Ho(0001) contact to SiC(110) [F-43m], fit 2 by ML-r²SCAN+rVV10 with HSE06 band edges (remark: this method failed a lab check; 4f levels left out) → Schottky barrier to the conduction band 0.8 eV
Co2FeAl(110) contact to CdTe(110) by ML-r²SCAN+rVV10 with HSE06 band edges (remark: this method failed a lab check) → Schottky barrier to the conduction band -0.1 eV
Cmcm TiSi2(001) on R-3m Ba3Nb2O8(0001) by ML-r²SCAN+rVV10 with HSE06 band edges (remark: this method failed a lab check) → Schottky barrier to the conduction band 2.2 eV
Ta5B6(010) contact to triclinic HfZrO4(001) [baddeleyite (001)] by ML-r²SCAN+rVV10 with HSE06 band edges (remark: this method failed a lab check) → Schottky barrier to the conduction band 1.6 eV
SrTl(100) contact to RuTe2(100) by ML-r²SCAN+rVV10 with HSE06 band edges (remark: this method failed a lab check) → Schottky barrier to the conduction band -0.4 eV
Fm-3m HfB12(110) on Cmce BaB2Se6(001) by ML-r²SCAN+rVV10 with HSE06 band edges (remark: this method failed a lab check) → Schottky barrier to the conduction band 1.3 eV
TiAl(110) contact to NaMgAs(001) by ML-r²SCAN+rVV10 with HSE06 band edges (remark: this method failed a lab check) → Schottky barrier to the conduction band 0.4 eV
TaAs2(100) contact to SrO(100), fit 2 by ML-r²SCAN+rVV10 with HSE06 band edges (remark: this method failed a lab check) → Schottky barrier to the conduction band 1.9 eV
CrB4(001) contact to CaF2(111) by ML-r²SCAN+rVV10 with HSE06 band edges (remark: this method failed a lab check) → Schottky barrier to the conduction band 3.3 eV
PrCd(100) contact to BAs(110) by ML-r²SCAN+rVV10 with HSE06 band edges (remark: this method failed a lab check; 4f levels left out) → Schottky barrier to the conduction band 1.4 eV
Nb(100) contact to ZnAl2Se4(100) by ML-r²SCAN+rVV10 with HSE06 band edges (remark: this method failed a lab check) → Schottky barrier to the conduction band 1.5 eV
HfH2(101) contact to BaAgP(10-10) by ML-r²SCAN+rVV10 with HSE06 band edges (remark: this method failed a lab check) → Schottky barrier to the conduction band 0.5 eV